Estimated by a model fitted to DFT

[estimated r2SCAN] SiC (space group P63mc), Ni migration by the interstitial mechanism, 4H, charge +2: diffusion barrier = 2.22 eV